compound, functional, remark, mean bond length [Å]
amorphous Ge20In18Te62, ML-r2SCAN+rVV10, a learned potential made the glass, 2.792
amorphous Zr66Te21Ge13 oxide, ML-r2SCAN+rVV10, a learned potential made the glass, 2.072
melt-quenched amorphous WNbFe (atomic ratio W:Nb:Fe = 84:9:7), ML-r²SCAN, a learned potential made the glass, 2.882
melt-quenched amorphous CoPbFe (atomic ratio Co:Pb:Fe = 45:29:26), ML-r²SCAN, a learned potential made the glass, 2.708
amorphous Ge13Al10Se57Bi20, ML-r2SCAN+rVV10, a learned potential made the glass, 2.519
amorphous Hf70Mo15Pd15 oxide, ML-r2SCAN+rVV10, a learned potential made the glass, 2.083
"glassy Hf–Mg–Sc–O (25.1 at.% Hf, 9.6 at.% Mg, 2.2 at.% Sc and 63.1 at.% O)", ML-r2SCAN+rVV10, a learned potential made the glass, 2.087
glassy SiTeS (atomic ratio Si:Te:S = 65:13:22), ML-r2SCAN+rVV10, a learned potential made the glass, 2.357